Estimates, from a fitted model

# ML-estimated thermal conductivity [W/(cm K)]; ML-estimated bulk modulus B [GPa]; ML-estimated linear thermal expansion coefficient [10⁻⁶/K]
Zn<sub>5</sub>Tm<sub>2</sub>Ba<sub>3</sub>O<sub>11</sub>: 0.020, 110, 11.0
SGdSeO: 0.034, 57, 13.4
Mg<sub>2</sub>YbAs<sub>2</sub>: 0.036, 55, 13.1
BeCsCl<sub>3</sub>: 0.008, 12, 36.8
CrSbS<sub>4</sub>: 0.024, 37, 11.2
Sm<sub>3</sub>Te<sub>12</sub>Tl<sub>3</sub>In<sub>4</sub>: 0.0049, 26, 13.9
Zn<sub>7</sub>NbMgLiO<sub>11</sub>: 0.039, 120, 8.1
Fe1.9Mg0.1TiO4 (Pnma): 0.028, 140, 8.6
B<sub>4</sub>H<sub>4</sub>S: 0.042, 11, 29.6
CuDy1.69Sn0.31S4: 0.011, 75, 10.5
SrGe<sub>2</sub>P<sub>2</sub>: 0.037, 59, 11.6
BiSbF<sub>8</sub>: 0.010, 27, 20.7
Pb<sub>2</sub>Pr<sub>2</sub>S<sub>7</sub>: 0.0072, 56, 15.1
KSrP: 0.018, 31, 22.0
Ca5Hf2N6: 0.037, 110, 9.8
Ba<sub>4</sub>HfN<sub>4</sub>: 0.013, 58, 12.5